Surrogate-model predictions

We ran estimated r2SCAN+rVV10 on Fm-3m LiI(100)/Fm-3m SrTe(100) and found that its work of interfacial separation is 0.3 J/m2.

When Cmce Ga(001)/I4/mmm ZrAl3(101) is calculated with estimated r2SCAN+rVV10, the work of interfacial separation is 2.4 J/m2.

When Pm-3m VRh3(110)/P63/mmc Ti3SiC2(0001) is calculated with estimated r2SCAN+rVV10, the work of interfacial separation is 5.5 J/m2.

When Pm-3n W(110) on Pnma MoGe2(001) is calculated with estimated r2SCAN+rVV10, the work of interfacial separation is 4.6 J/m2.